Estimated by a model fitted to DFT

Calculations on tungsten carbide (10-10)/lithium cobalt oxide (0001) with estimated r²SCAN+rVV10 (remark: this method failed a lab check: work of separation) yield a work of separation per unit area of 1.05 J m-2. Calculations on Ta5N6 (0001)/barium aluminate (0001) with estimated r²SCAN+rVV10 (remark: this method failed a lab check: work of separation) yield a work of separation per unit area of 4 J m-2. Calculations on aluminum phosphide (111)A/thorium(IV) nitride (0001) with estimated r²SCAN+rVV10 yield a work of separation per unit area of 1.93 J m-2. With estimated r²SCAN+rVV10, we obtain for TiW (110) [bcc (110)]/cadmium telluride (100) (remark: this method failed a lab check: work of separation) a work of separation per unit area of 1.91 J m-2. With estimated r²SCAN+rVV10, we obtain for nickel antimonide (10-10)/SrHg (100) a work of separation per unit area of 1.85 J m-2. Calculations on trititanium aluminide (0001)/nickel antimonide (10-10) with estimated r²SCAN+rVV10 yield a work of separation per unit area of 2.5 J m-2. Calculations on diplatinum silicide (101)/copper tantalum telluride (110) with estimated r²SCAN+rVV10 (remark: this method failed a lab check: work of separation) yield a work of separation per unit area of 1.04 J m-2. With estimated r²SCAN+rVV10, we obtain for Pm-3m SrZrO3(100) on Pm-3m KMgH3(100) a work of separation per unit area of 0.86 J m-2. Calculations on ZrW2 (100)/scandium monoselenide (100) with estimated r²SCAN+rVV10 yield a work of separation per unit area of 2.85 J m-2. Calculations on Pm-3m SrTl(110) on Amm2 BaTiO3(010) with estimated r²SCAN+rVV10 (remark: this method failed a lab check: work of separation) yield a work of separation per unit area of 1.68 J m-2. Calculations on NbIr (100)/SrGa4 (101) with estimated r²SCAN+rVV10 yield a work of separation per unit area of 3.46 J m-2. Calculations on indium niobate (110)/tribarium silicate (112) with estimated r²SCAN+rVV10 yield a work of separation per unit area of 1.23 J m-2. With estimated r²SCAN+rVV10, we obtain for Im-3m Fe(110) on P21/c TaON(11-1) (remark: this method failed a lab check: work of separation) a work of separation per unit area of 2.39 J m-2. Calculations on I41/amd Mo2N(100) on Fm-3m Na2Te(111) with estimated r²SCAN+rVV10 (remark: this method failed a lab check: work of separation) yield a work of separation per unit area of 0.6 J m-2. With estimated r²SCAN+rVV10, we obtain for lithium chloride (100)/indium monoselenide (0001) [P63/mmc] a work of separation per unit area of 0.23 J m-2. Calculations on YCu5 (10-10)/BaAgSb (10-10) with estimated r²SCAN+rVV10 (remark: this method failed a lab check: work of separation) yield a work of separation per unit area of 1.17 J m-2. Calculations on zirconium diselenide (0001)/lutetium niobate (110) with estimated r²SCAN+rVV10 yield a work of separation per unit area of 0.46 J m-2. With estimated r²SCAN+rVV10, we obtain for tetrapalladium sulfide (110)/bismuth oxyfluoride (001) (remark: this method failed a lab check: work of separation) a work of separation per unit area of 0.86 J m-2. Calculations on cadmium (0001) on a hafnium disilicide (111) substrate with estimated r²SCAN+rVV10 (remark: this method has passed no lab check, and failed one on pairs that react) yield an interface separation energy of 1.31 J m-2. With estimated r²SCAN+rVV10, we obtain for In(101) on Mo2N(001) (anti-anatase structure) (remark: this method has passed no lab check, and failed one on pairs that react) an interface separation energy of 2.07 J m-2. Calculations on Ti3InN (100)/MnIr (110) with estimated r²SCAN+rVV10 yield a work of separation per unit area of 4.21 J m-2. Calculations on PtTe (0001)/tantalum hemicarbide (10-10) with estimated r²SCAN+rVV10 yield a work of separation per unit area of 2.58 J m-2. Calculations on titanium ditelluride (0001)/nickel germanide (101) with estimated r²SCAN+rVV10 yield a work of separation per unit area of 1.14 J m-2. With estimated r²SCAN+rVV10, we obtain for tungsten diboride (0001)/strontium nitride iodide (0001) (remark: this method failed a lab check: work of separation) a work of separation per unit area of 0.64 J m-2. Calculations on Pnnm NiSb2(101) on P42/mnm RuO2(110) with estimated r²SCAN+rVV10 yield a work of separation per unit area of 1.54 J m-2. With estimated r²SCAN+rVV10, we obtain for Sr(111) on Ni2Si(101) (Co2Si structure) (remark: this method has passed no lab check, and failed one on pairs that react) an interface separation energy of 2.29 J m-2. Calculations on hexagonal boron nitride (0001)/magnesium germanide (111) with estimated r²SCAN+rVV10 yield a work of separation per unit area of 0.35 J m-2. Calculations on platinum(II) sulfide (110)/Ca2ZnN2 (110) with estimated r²SCAN+rVV10 yield a work of separation per unit area of 1.16 J m-2. Calculations on Hf3AlN (001)/YZn (111) with estimated r²SCAN+rVV10 yield a work of separation per unit area of 2.7 J m-2. Calculations on rubidium germanium iodide (110)/silver bromide (100) with estimated r²SCAN+rVV10 yield a work of separation per unit area of 0.26 J m-2. Calculations on scandium dodecaboride (110)/copper tantalum sulfide (110) with estimated r²SCAN+rVV10 (remark: this method failed a lab check: work of separation) yield a work of separation per unit area of 1.73 J m-2. Calculations on palladium (100)/hafnium pentatelluride (010) with estimated r²SCAN+rVV10 yield a work of separation per unit area of 1.6 J m-2.